Surrogate-model predictions

Formula & Theory & Remark & Interfacial work of separation [J/m2] \\
\hline
Zr$_{5}$Al$_{3}$C(10$\bar{1}$0) [P6$_{3}$/mcm] on CuAlO$_{2}$(10$\bar{1}$0) [P6$_{3}$/mmc] & surrogate r2SCAN+rVV10 & this method failed a lab check: work of separation & 1.6 \\
Cu(111) on SrO(110) (rock salt structure) & surrogate r2SCAN+rVV10 & this method failed a lab check: a work of adhesion's change between two substrates & 1.3 \\
TiSi$_{2}$(010) [Cmcm] on Ag$_{2}$BaSnS$_{4}$(001) [I222] & surrogate r2SCAN+rVV10 & this method failed a lab check: work of separation & 1.7 \\
Pd(110) [Fm$\bar{3}$m] on ScPtSb(110) [F$\bar{4}$3m] & surrogate r2SCAN+rVV10 & this method failed a lab check: work of separation & 3.2 \\
NiSi$_{2}$(110) [Fm$\bar{3}$m] on HfO$_{2}$(010) [Pbca] & surrogate r2SCAN+rVV10 & this method failed a lab check: work of separation & 1.1 \\
BaSnO$_{3}$(100) [Pm$\bar{3}$m] on Rb$_{2}$HgO$_{2}$(001) [I4/mmm] & surrogate r2SCAN+rVV10 & - & 1.7 \\
Fm-3m Co2MnSi(211) on P4/nmm BiOCl(001) & surrogate r2SCAN+rVV10 & this method failed a lab check: work of separation & 0.6 \\
PbF$_{2}$(111) [Fm$\bar{3}$m] on RbYS$_{2}$(0001) [R$\bar{3}$m] & surrogate r2SCAN+rVV10 & - & 0.3 \\
InTe(100) [Fm$\bar{3}$m] on Ho(10$\bar{1}$1) [P6$_{3}$/mmc] & surrogate r2SCAN+rVV10 & - & 2.1 \\
CuAu(101)/Ni$_{2}$B(101) interface & surrogate r2SCAN+rVV10 & this method has passed no lab check, and failed one on pairs that react & 3.3 \\
Zr$_{3}$Te(110) [I$\bar{4}$] on MoS$_{2}$(0001) [R3m] & surrogate r2SCAN+rVV10 & this method failed a lab check: work of separation & 2.2 \\
Fm-3m NbN(100) on I4/mmm Bi2O2Se(103) & surrogate r2SCAN+rVV10 & this method failed a lab check: work of separation & 1.5 \\
Pm-3m ScPd3(110) on P-6m2 TaN(11-20) & surrogate r2SCAN+rVV10 & - & 3.6 \\
LaCuOSe(101) [P4/nmm] on TlAgTe(100) [Pnma] & surrogate r2SCAN+rVV10 & - & 0.7 \\
Pb(001)/rutile-type GeO$_{2}$(100) interface & surrogate r2SCAN+rVV10 & this method failed a lab check: a work of adhesion's change between two substrates & 0.5 \\
Zn(10$\bar{1}$0) [P6$_{3}$/mmc] on Li(100) [Im$\bar{3}$m] & surrogate r2SCAN+rVV10 & - & 1.4 \\
I4/mcm Pt3Ge(211) on Fm-3m Pd(100) & surrogate r2SCAN+rVV10 & - & 3.6 \\
W(110) [Pm$\bar{3}$n] on ScNi$_{2}$(100) [Fd$\bar{3}$m] & surrogate r2SCAN+rVV10 & - & 4.7 \\
Cd(0001) on Cu2O(111) (cuprite structure) & surrogate r2SCAN+rVV10 & this method failed a lab check: a work of adhesion's change between two substrates & 1.2 \\
Ni(111) [Fm$\bar{3}$m] on GaN(111)A [F$\bar{4}$3m] & surrogate r2SCAN+rVV10 & this method failed a lab check: work of separation & 4 \\
Fm-3m Au(111) on Pnma Ca3AsN(110) & surrogate r2SCAN+rVV10 & this method failed a lab check: work of separation & 1.4 \\
P4/mmm MnPt(001) on C2/m BiSe2(100) & surrogate r2SCAN+rVV10 & this method failed a lab check: work of separation & 2.3 \\
Mo$_{2}$C(010) [Pbcn] on Ag(100) [Fm$\bar{3}$m] & surrogate r2SCAN+rVV10 & - & 2.6 \\
C2/m CuAl(001) on F-43m InP(110) & surrogate r2SCAN+rVV10 & this method failed a lab check: work of separation & 1.8 \\